Task: estimate the ML-DFT (r2SCAN) result for VRh₃Cu₄In₈ (space group Pm-3m, No. 221).
Answer: modulus of rigidity 40 GPa

Task: estimate the ML-r²SCAN+U result for Si₂V₄O₉ (space group C2/c, No. 15).
Answer: modulus of rigidity 93 GPa